TiSeS0.5O0.5? ML-estimated lattice contribution to the thermal conductivity is 0.9 W/(m K).